Surrogate-model predictions

## rock-salt MgO, C_Mg-Fe_Mg complex
ML-HSE06 results
remark: shallow levels aren't counted
transition level above valence band (-2/-3): 6.1 eV

## monoclinic ZrO2, oxygen atom at an interstitial site beside a beryllium interstitial
ML-HSE06 results
remark: shallow levels aren't counted
0/-2 thermodynamic level (from VBM): 4.82 eV

## wurtzite AlN, single Nb atom replacing Al immediately neighbouring a single N interstitial
ML-HSE06 results
remark: shallow levels aren't counted
+1/0 charge-state transition energy above the VBM: 3.71 eV

## LiTaO3 (R3c), Na(i) with charge +1, rhombohedral
ML-r2SCAN results
migration enthalpy: 1.32 eV

## 2H-MoS2 (P63/mmc), Mg in place of one Mo atom paired with P on the S site
ML-predicted HSE06 results
binding energy with pair and constituents neutral: 1.3 eV

## bulk 2H-WSe2, B on W's site next to Ga on W's site
ML-predicted HSE06 results
pair binding energy at total charge -4: -1.04 eV

## zinc-blende GaAs (F-43m), K on Ga's site next to Sn on Ga's site
estimated HSE06 results
binding energy for K_Ga(-2) + Sn_Ga(+1) → K_Ga–Sn_Ga(-1): 0.51 eV

## ZnTe (F-43m), single Ta atom replacing Zn directly beside a single F atom replacing Te
estimated HSE06 results
stabilization energy of the pair in F_Te(+1) + Ta_Zn(+1) → F_Te–Ta_Zn(+2): 0.07 eV

## 4H-SiC (P63mc), As on Si's site next to Mo on Si's site
estimated HSE06 results
remark: shallow levels aren't counted
transition level above valence band (0/-1): 3.14 eV

## litharge-type SnO, complex of Nb substituting for Sn and the Br_O substitutional defect at nearest-neighbour separation
ML-estimated HSE06 results
defect-pair binding energy for Br_O(+1) + Nb_Sn(+1) → Br_O–Nb_Sn(+2): -0.23 eV

## α-quartz SiO2, single Si interstitial as a nearest neighbour of one K atom in an interstitial position
ML-predicted HSE06 results
complex binding energy with E_F at the valence band's top: -1.55 eV

## wurtzite GaN, oxygen interstitial beside a Cu_i interstitial
ML-estimated HSE06 results
remark: shallow levels aren't counted
position of the +2/+1 level above the VBM: 0.54 eV

## Sc2O3 (Ia-3), interstitially diffusing Fe with charge +3, bixbyite
ML-predicted r2SCAN results
hopping barrier for long-range diffusion: 1.62 eV

## β-Si3N4 (P63/m), Fe on Si's site next to Sb on Si's site
ML-estimated HSE06 results
binding energy of the -1 complex: 1.5 eV

## fluorite CeO2, gallium at a cerium site beside carbon at a cerium site
ML-HSE06 results
binding energy (positive if they attract) (C_Ce(-4) + Ga_Ce(-1) → C_Ce–Ga_Ce(-5)): 0.34 eV

## wurtzite ZnO (P63mc), one Ti atom in place of a host Zn atom paired with one Si atom in place of a host Zn atom at nearest-neighbour distance
surrogate HSE06 results
pair binding energy (Si_Zn(+2) + Ti_Zn(+2) → Si_Zn–Ti_Zn(+4)): -1.7 eV

## orthorhombic Si2N2O, substitutional Se on the O sublattice beside a P_N substitution
ML-estimated HSE06 results
remark: shallow levels aren't counted
transition level above valence band (+2/+1): 0.95 eV

## polar orthorhombic HfO2, Mg_Hf-Sn_Hf complex
ML-predicted HSE06 results
binding energy (positive if they attract) (Fermi level at mid-gap): 0.12 eV

## Si-I, Mg_Si-Sn_Si pair
ML-predicted HSE06 results
remark: shallow levels aren't counted
ε(-1/-2) measured down from the conduction band edge: 0.21 eV

## C, vacancy-mediated Ca_C (V_C partner) with charge 0, diamond-cubic
estimated HSE06 results
diffusion barrier: 9.39 eV

## InGaAs2 (P-4m2), B atom at an interstitial site with charge +3, ordered zinc-blende
surrogate HSE06 results
migration enthalpy: 1.26 eV

## ZrSiO4 (I41/amd), Mg_Si-P_Zr complex
ML-estimated HSE06 results
association energy for Mg_Si(+1) + P_Zr(+1) → Mg_Si–P_Zr(+2): 1.23 eV

## bixbyite In2O3 (Ia-3), Ca on In's site next to Si on In's site
ML-predicted HSE06 results
remark: shallow levels aren't counted
transition level above valence band (+2/+1): 0.36 eV

## rhombohedral LaAlO3, single Mg atom replacing Al and substitutional In on the La site side by side
ML-estimated HSE06 results
reaction energy gain for In_La(0) + Mg_Al(-1) → In_La–Mg_Al(-1): 0.19 eV